{"compound": "Pm-3m NdCd(110)/R-3m LiCoO2(10-14) interface", "method": "ML-r2SCAN+rVV10 with HSE06 band edges", "remark": "this method failed a lab check; 4f levels left out", "hole Schottky barrier [eV]": 2.73}
{"compound": "P4/mmm TaRu(110) on R-3m NaScO2(10-14)", "method": "ML-r2SCAN+rVV10 with HSE06 band edges", "remark": "this method failed a lab check", "hole Schottky barrier [eV]": 4.31}
{"compound": "Fm-3m PtIn2(111)/P42/mnm Bi2MgO6(100) interface", "method": "ML-r2SCAN+rVV10 with HSE06 band edges", "remark": "this method failed a lab check", "hole Schottky barrier [eV]": 1.96}
{"compound": "I41md TaAs(103)/I23 Bi12SiO20(100) interface", "method": "ML-r2SCAN+rVV10 with HSE06 band edges", "remark": "this method failed a lab check", "hole Schottky barrier [eV]": 2.41}
{"compound": "Fm-3m Au(100) on R-3m Bi2Se3(0001)", "method": "ML-r2SCAN+rVV10 with HSE06 band edges", "remark": "this method failed a lab check", "hole Schottky barrier [eV]": 1.06}
{"compound": "P-6m2 MoP(0001)/C2/c Ta2O5(100) interface", "method": "ML-r2SCAN+rVV10 with HSE06 band edges", "remark": "this method failed a lab check", "hole Schottky barrier [eV]": 3.84}
{"compound": "I41md NbAs(001) on P-4m2 InGaP2(001) [zincblende (100)]", "method": "ML-r2SCAN+rVV10 with HSE06 band edges", "remark": "this method failed a lab check", "hole Schottky barrier [eV]": 0.80}
{"compound": "Fm-3m Ag(111) on F-43m TiCoSb(110)", "method": "ML-r2SCAN+rVV10 with HSE06 band edges", "remark": "this method failed a lab check", "hole Schottky barrier [eV]": 0.72}
{"compound": "Fm-3m Ir(110)/P63mc ZnO(0001)B interface, lattice match 2", "method": "ML-r2SCAN+rVV10 with HSE06 band edges", "remark": "this method failed a lab check", "hole Schottky barrier [eV]": 2.14}
{"compound": "P63/mmc Ti3AlC2(0001)/F-43m AgI(100) interface", "method": "ML-r2SCAN+rVV10 with HSE06 band edges", "remark": "this method failed a lab check", "hole Schottky barrier [eV]": 1.59}
{"compound": "Cmcm HfGe2(010)/Pmc21 AlInN2(010) [wurtzite (10-10)] interface", "method": "ML-r2SCAN+rVV10 with HSE06 band edges", "remark": "this method failed a lab check", "hole Schottky barrier [eV]": 2.05}
{"compound": "P-62m TaN(11-20)/P42/mnm MgF2(100) interface", "method": "ML-r2SCAN+rVV10 with HSE06 band edges", "remark": "this method failed a lab check", "hole Schottky barrier [eV]": 5.72}
{"compound": "I4/mmm In(001)/Pmn21 Ag3PS4(110) interface", "method": "ML-r2SCAN+rVV10 with HSE06 band edges", "remark": "this method failed a lab check", "hole Schottky barrier [eV]": 1.26}
{"compound": "Fm-3m TiC(100)/P4/nmm BiOF(001) interface", "method": "ML-r2SCAN+rVV10 with HSE06 band edges", "remark": "this method failed a lab check", "hole Schottky barrier [eV]": 3.48}
{"compound": "Im-3m Nb(100)/Fm-3m Li3Sb(111) interface", "method": "ML-r2SCAN+rVV10 with HSE06 band edges", "remark": "this method failed a lab check", "hole Schottky barrier [eV]": 0.81}
{"compound": "F-43m NiMnSb(111)/Fm-3m Li3Sb(100) interface", "method": "ML-r2SCAN+rVV10 with HSE06 band edges", "remark": "this method failed a lab check", "hole Schottky barrier [eV]": 0.28}
{"compound": "Fm-3m Th(100)/Fm-3m CaF2(111) interface", "method": "ML-r2SCAN+rVV10 with HSE06 band edges", "remark": "this method failed a lab check", "hole Schottky barrier [eV]": 7.49}
{"compound": "P63/mmc Re(10-10)/Pc Ag2ZnSiS4(010) interface", "method": "ML-r2SCAN+rVV10 with HSE06 band edges", "remark": "this method failed a lab check", "hole Schottky barrier [eV]": 1.78}
{"compound": "P63/mmc Ti3Al(10-10)/P42/mnm TiO2(100) interface", "method": "ML-r2SCAN+rVV10 with HSE06 band edges", "remark": "this method failed a lab check", "hole Schottky barrier [eV]": 2.92}
{"compound": "R-3m As(0001)/Fm-3m PbS(100) interface", "method": "ML-r2SCAN+rVV10 with HSE06 band edges", "remark": "this method failed a lab check", "hole Schottky barrier [eV]": 0.23}
{"compound": "R-3m PtTe(0001)/Pnnm FeSe2(010) interface", "method": "ML-r2SCAN+rVV10 with HSE06 band edges", "remark": "this method failed a lab check", "hole Schottky barrier [eV]": 0.63}
{"compound": "I41/amd Sn(110)/F-43m CdS(110) interface", "method": "ML-r2SCAN+rVV10 with HSE06 band edges", "remark": "this method failed a lab check", "hole Schottky barrier [eV]": 1.78}
{"compound": "Pnma Ni3B(001)/Fm-3m Cs2GeF6(111) interface", "method": "ML-r2SCAN+rVV10 with HSE06 band edges", "remark": "this method failed a lab check", "hole Schottky barrier [eV]": 6.46}
{"compound": "P63/mmc Be(0001)/F-43m TaRuSb(110) interface, lattice match 2", "method": "ML-r2SCAN+rVV10 with HSE06 band edges", "remark": "this method failed a lab check", "hole Schottky barrier [eV]": 0.87}
{"compound": "Fm-3m TiC(100)/Fm-3m Li3Sb(111) interface", "method": "ML-r2SCAN+rVV10 with HSE06 band edges", "remark": "this method failed a lab check", "hole Schottky barrier [eV]": -0.06}
{"compound": "P63/mmc CuS(0001) on P63mc GaN(0001)A", "method": "ML-r2SCAN+rVV10 with HSE06 band edges", "remark": "this method failed a lab check", "hole Schottky barrier [eV]": 2.37}
{"compound": "Fm-3m TbTe(100)/R-3m BaSiF6(10-10) interface", "method": "ML-r2SCAN+rVV10 with HSE06 band edges", "remark": "this method failed a lab check; 4f levels left out", "hole Schottky barrier [eV]": 7.83}
{"compound": "Pm-3m ErMg(100)/P-4m2 Ga2AsP(100) [zincblende (110)] interface", "method": "ML-r2SCAN+rVV10 with HSE06 band edges", "remark": "this method failed a lab check; 4f levels left out", "hole Schottky barrier [eV]": 0.76}
{"compound": "Pm-3m SrTl(110)/P42/mnm MgSb2O6(100) interface", "method": "ML-r2SCAN+rVV10 with HSE06 band edges", "remark": "this method failed a lab check", "hole Schottky barrier [eV]": 3.45}
{"compound": "C2/m Ni3Sn4(100)/Fm-3m CdO(100) interface, lattice match 2", "method": "ML-r2SCAN+rVV10 with HSE06 band edges", "remark": "this method failed a lab check", "hole Schottky barrier [eV]": 1.94}
{"compound": "C2/m CuAl(11-2) on Fm-3m KBr(100), fit 2", "method": "ML-r2SCAN+rVV10 with HSE06 band edges", "remark": "this method failed a lab check", "hole Schottky barrier [eV]": 3.55}
{"compound": "Fm-3m LaSb(100)/Cm ScAl3N4(010) [wurtzite (11-20)] interface", "method": "ML-r2SCAN+rVV10 with HSE06 band edges", "remark": "this method failed a lab check", "hole Schottky barrier [eV]": 2.77}